# Output of a DFT surrogate for materials that may not exist

[ML-HSE06] ZnB2S4O16 [#14]: estimated band gap = 7.7 eV
[ML-HSE06] YSe2B28 [#1]: estimated band gap = 0.6 eV
[ML-r²SCAN with HSE06 band edges] WIr deposited on diamond(111) (remark: this method failed a lab check): electron barrier = 4.4 eV
[ML-r²SCAN with HSE06's shift] amorphous Ge34Sb25Te26Se15 (remark: a learned potential made the glass; this method failed a lab check): estimated Tauc gap = 0.4 eV
[ML-r²SCAN+U and HSE06] CuAsO4 [#15]: electronic permittivity = 4.0
[ML-r²SCAN+rVV10 with HSE06 band edges] Fm-3m Cu(100)/R-3m KPrTe2(10-14) stack, lattice match 2 (remark: this method failed a lab check; 4f levels left out): electron barrier = 0.4 eV
[ML-r²SCAN] Sc2Hf3Ir3Cu2Bi2Sb3 [#160]: electronic permittivity by r2SCAN = 19
[ML-r²SCAN+rVV10] C14H15BrN4O [#2]: hole mass = 9 m_e
[ML-r²SCAN+rVV10] P63/mmc Tl(0001) with an I4/mmm Sr3Ti2O7(001) overlayer, lattice match 3 (remark: this method failed a lab check): work of separation = 0.6 J/m²
[ML-r²SCAN with hybrid band edges] amorphous B0.8Lu0.2O1.5 on 4H-SiC (remark: a learned potential made the glass; this method failed a lab check): electron barrier = 2.4 eV
[ML-r²SCAN+rVV10] Mn11H13ClO3 [C2]: hole mass = 8 m_e
[ML-r²SCAN with HSE06 band edges] ZnSb2O6 (zinc antimonate) [#136], O vacancy, optimal growth conditions for forming the defect (remark: further charges may be stable): formation energy with Fermi level in mid gap = 0.2 eV